orthorhombic Cd$_8$F$_{48}$Pd$_7$Ru (Cmc2$_1$)
functional: ML-DFT-HSE06
predicted band gap: 2.50 eV

rhombohedral Ba$_2$O$_6$VY (R3c)
functional: ML-DFT-HSE06
predicted band gap: 3.37 eV

C₁₀H₄AgN₂S₈ (#58)
functional: ML-DFT-HSE06
predicted band gap: 0.03 eV

BaTeF4 (I41/a)
functional: an ML model of an optimally tuned hybrid with spin-orbit coupling
predicted band gap: 5.68 eV